Machine-learning estimates for real and hypothetical materials (not calculations)

KNbOBr4 in C2; ML-r²SCAN+rVV10; vib. free energy (600 K): -188 meV per atom
K4BeP2 in R-3m; ML-r²SCAN+rVV10; vib. free energy (600 K): -172 meV per atom
CaSi2Se5 in Pbam, no. 55; ML-r2SCAN; vib. free energy (600 K): -155 meV per atom
Sn3Se4 in C2/m; ML-r²SCAN+rVV10; vib. free energy (600 K): -229 meV per atom
barium magnesium phosphide (BaMg2P2) in P4/n, no. 85; ML-r²SCAN+rVV10; vib. free energy (600 K): -126 meV per atom
Ta2OF4 in Im-3m, no. 229; ML-r2SCAN; vib. free energy (600 K): -78 meV per atom
sodium calcium fluoride (Na6CaF12) in R-3, no. 148; ML-r2SCAN; vib. free energy (600 K): -120 meV per atom
Zr22Mn3Br45Cl2 in Cm; ML-r2SCAN; vib. free energy (600 K): -193 meV per atom
LiAlW2O8 in C2/c; ML-r2SCAN; vib. free energy (600 K): -23 meV per atom
CeAsPS7 in R3m, no. 160; ML-r²SCAN+rVV10; vib. free energy (600 K): -129 meV per atom
Zn7Pd2Au10 in Pmmn; ML-r2SCAN; vib. free energy (600 K): -233 meV per atom
ZnFe2O4 in C222; ML-r²SCAN+U; vib. free energy (600 K): -44 meV per atom
Hf7MgCo8Sn8 in P-62m; ML-r2SCAN; vib. free energy (600 K): -164 meV per atom
SrCuF4 in I41/a; ML-r²SCAN+rVV10; vib. free energy (600 K): -110 meV per atom
Mg2GeO4 in Pnma; ML-r2SCAN; vib. free energy (600 K): -18 meV per atom
InMnO(PO4) in P-1; ML-r²SCAN+U; vib. free energy (600 K): -27 meV per atom
Ge3PtN in P-4m2; ML-r2SCAN; vib. free energy (600 K): -134 meV per atom
ScMoO4Cl in C2/m, no. 12; ML-r2SCAN; vib. free energy (600 K): -68 meV per atom
barium cobalt vanadium oxide (BaCo4VO7) in P1, no. 1; ML-r²SCAN+U; vib. free energy (600 K): -74 meV per atom
ordered Sr0.4Ca0.6F2 in C2/m, no. 12; ML-r2SCAN; vib. free energy (600 K): -98 meV per atom
SrZnPtO6 in C2/m; ML-r2SCAN; vib. free energy (600 K): -69 meV per atom
iron manganese fluoride (FeMnF6) in R-3, no. 148; ML-r²SCAN+U; vib. free energy (600 K): -75 meV per atom
Li2HgSnTe2S2 in Fmm2, no. 42; ML-r2SCAN; vib. free energy (600 K): -180 meV per atom
HfTe3 in P21/m; ML-r²SCAN+rVV10; vib. free energy (600 K): -224 meV per atom